# Properties predicted by machine learning for real and hypothetical materials

At the ML-r2SCAN level, Hf4Ni4Ta3 (I-42m, #121) shows a DOS at the Fermi level of 0.82 per eV per atom.